Estimates, from a fitted model

# ML-estimated volume per atom [Å³/atom]; ML-estimated melting point [K]; ML-estimated bulk modulus [GPa]; ML-estimated room-temperature thermal conductivity [W/(cm K)]
Ba₃Ti₃AsHO₁₂, 14.1, 1457, 93, 0.013
elemental fluorine, 15.2, 78.0, 4.01, 0.023
Sr2K(PTe4)2, 35, 932, 20.0, 0.0072
Au₁.₅₃Ge₂.₄₇, 18.9, 708, 99, 0.19
KNb3AgCl9, 24, 865, 27.4, 0.009
SiO₁.₄Te₀.₆, 20, 1132, 24.3, 0.060
CdGe3S7, 24, 1008, 27.7, 0.016
Ga3Ce8, 29, 1054, 35.9, 0.030
PRh, 13.8, 1508, 192, 0.15
Na₃O₄, 13.0, 778, 38.4, 0.028
Li₆VCl₇.₆P₀.₄, 18.0, 847, 31.5, 0.012
PPbTe3, 31, 858, 28.2, 0.0078
TlH₂ClO₃, 13.7, 523, 27.5, 0.010
MnNi₂.₉₇Co₀.₀₃, 11.6, 1655, 163, 0.62
RbBeF₃ [No. 62], 16.2, 759, 22.0, 0.019
Br₂Ta, 26, 1087, 22.2, 0.029
Tm₂Sn₅Au₂, 23, 1130, 82, 0.18
Mn₃Sn₄H₂Pb₂S₁₆, 22, 973, 34.8, 0.009
Na₄Tm₃Ge₃IO₁₂, 15.2, 1622, 82, 0.020
GaTe0.1Se0.9, 25, 1208, 36.0, 0.074
Hf₂SbN₂, 16.3, 2056, 123, 0.14
Na₁.₉₆K₀.₀₄P₃H₂₇N₈ [No. 11], 10.1, 382, 11.9, 0.019
Mn₂VPS₇, 21, 1078, 34.3, 0.022
Cs2Ta3Cl9, 27, 882, 18.7, 0.010
BaSm₂NiTe₅, 31, 1520, 43.3, 0.0069
RbErZnTe₃ [No. 63], 34, 1368, 22.4, 0.009
Zn₂CN₂Cl₂, 18.2, 751, 32.5, 0.017
Bi₂Ir₃C₁₅O₁₅, 17.8, 786, 22.7, 0.036
Cs₃Te₂HO₈, 19.5, 913, 24.8, 0.011
Sr₃Al₂TeO₉, 11.5, 1955, 173, 0.041
Bi3Ag11Te2O16, 14.8, 1034, 75, 0.0066
Ni3CN, 9.3, 1264, 213, 0.15